formula; space group; system; theory; result
AlNi5; F-43m; -; ML-r2SCAN meta-GGA; elastic constant (C11) 297 GPa
Bi2MgMnO6; R3; at 300 K; ML-r2SCAN+U; frequency below which heat is carried (90%) 143 cm-1